Surrogate-model predictions

| Compound | Theory | Ideal work of separation [J/m^2] |
|---|---|---|
| P63/mmc AuSn(0001) on Pm-3m AuZn(111) | surrogate r2SCAN+rVV10 | 2.3 |